Output of a DFT surrogate for real and hypothetical materials (not calculations)

crystal  space group  method  volume dependence of the magnetic moment, ∂ln m/∂ln V
ReNiF<sub>6</sub>  R-3, No. 148  ML-r²SCAN+U  0.01
BiFeP<sub>2</sub>O<sub>8</sub>  I-4m2, No. 119  ML-r²SCAN+U  0.08
Al<sub>4</sub>FeB<sub>13</sub>Mo  Imm2, No. 44  ML-r²SCAN  2.52
Ni<sub>3</sub>MgO<sub>4</sub>  P6<sub>3</sub>mc, No. 186  ML-r²SCAN+U  0.14
In<sub>4</sub>IrNi<sub>3</sub>La<sub>2</sub>  P-4m2, No. 115  ML-r²SCAN  3.57
ZnIn<sub>2</sub>Ni  I4/mmm, No. 139  ML-r²SCAN  3.62
Pd<sub>13</sub>GaMnSc<sub>8</sub>  Imma, No. 74  ML-r²SCAN  0.28
La2CoTiO6  C2/m  ML-r²SCAN+U  0.02
Mn7P4  P-6m2  ML-r²SCAN  1.20
Mg3Ru2Ga3  R3m  ML-r²SCAN  3.21
FeLu<sub>3</sub>O<sub>6</sub>  Cmc2<sub>1</sub>, No. 36  ML-r²SCAN+U  0.05
MnCoIn<sub>2</sub>O<sub>6</sub>  P2<sub>1</sub>/c, No. 14  ML-r²SCAN+U  0.29
V<sub>2</sub>SnO<sub>6</sub>  C2/c, No. 15  ML-r²SCAN+U  0.21
Pt<sub>5</sub>Ni<sub>3</sub>  P4/mmm, No. 123  ML-r²SCAN  0.74
SnCoTi<sub>3</sub>Hf<sub>3</sub>  Pm, No. 6  ML-r²SCAN  4.78